intermetallic Y3Rh7Pt2 [R-3m] | ML-DFT-r2SCAN | ħω_p 3.4 eV
intermetallic Au3GaAl [Pmmn] | ML-DFT-r2SCAN | ħω_p 6.4 eV